Formula & Space group & System & Functional & Remark & E_vac − E_VBM [eV] \\
\hline
(001)-oriented K5Tm5Te4Se6 surface & No. 4 & from the bulk band edges & ML-r²SCAN+rVV10 & 4f levels left out & 1.98 \\
(001)-oriented Sr2Mg3S5 surface & No. 139 & from the bulk band edges & ML-HSE & - & 5.33 \\
(131)-oriented BaLaTlTe2S surface & No. 63 & from the bulk band edges & ML-HSE & - & 4.58 \\
LiNbS3 & Pnma & (101) surface, from the bulk band edges & ML-r²SCAN & - & 6.03 \\
(100)-oriented RbKAgAs surface & No. 11 & from the bulk band edges & ML-r²SCAN+rVV10 & - & 1.94 \\
(100)-oriented radium telluride surface & No. 221 & from the bulk band edges & ML-r²SCAN+rVV10 & - & 5.71 \\
(211)-oriented K2SiAt6 surface & No. 225 & from the bulk band edges & ML-HSE & - & 5.68 \\
(010)-oriented P4ON6 surface & No. 58 & from the bulk band edges & ML-r²SCAN & - & 7.95 \\
GaNiO(PO4) & No. 2 & (111) surface plane, from the bulk band edges & ML-HSE & - & 8.49 \\
(102)-oriented calcium tellurite surface & No. 76 & from the bulk band edges & ML-r²SCAN & - & 6.22 \\
(11-1)-oriented SrCrF6 surface & No. 12 & from the bulk band edges & ML-r²SCAN+U & - & 8.55 \\
Cs3Sc3In2As6 & Cc & (010) surface, from the bulk band edges & ML-r²SCAN+rVV10 & - & 3.52 \\
Ba2Zr7O16 & R-3 & (01-12) surface, from the bulk band edges & ML-HSE & - & 7.10 \\
Cu2CdGeSe4 & I-4 & (101) surface, from the bulk band edges & ML-r²SCAN & - & 5.08 \\
(010)-oriented Pd(TeO3)2 surface & No. 14 & from the bulk band edges & ML-HSE & - & 9.20 \\
(100)-oriented ZnNbF6 surface & No. 2 & from the bulk band edges & ML-HSE & - & 6.53 \\
SrAg2MnV2O8 & C2/c & (31-1) surface, from the bulk band edges & ML-r²SCAN+U+rVV10 & - & 5.99 \\
Cs2SH4 & P42/mnm & (100) surface, from the bulk band edges & ML-r²SCAN+rVV10 & - & 4.25 \\
(11-1)-oriented Sb10As4O21 surface & No. 11 & from the bulk band edges & ML-HSE & - & 6.13 \\
Ba2HfSe2S2 & I4/mmm & (112) surface, from the bulk band edges & ML-r²SCAN & - & 5.03 \\
(40-1)-oriented lead metaborate surface & No. 5 & from the bulk band edges & ML-r²SCAN+rVV10 & - & 6.77 \\
(11-1)-oriented barium tellurate surface & No. 13 & from the bulk band edges & ML-HSE & - & 7.63 \\
(10-11)-oriented HgZn4Se5 surface & No. 160 & from the bulk band edges & ML-r²SCAN+rVV10 & - & 5.65 \\
(001)-oriented ErGaO3 surface & No. 62 & from the bulk band edges & ML-HSE & 4f levels left out & 7.04 \\